* Ag(111)/ReB2(10−10): ML-r²SCAN+rVV10 (remark: this method failed a lab check) contact angle θ 1 degrees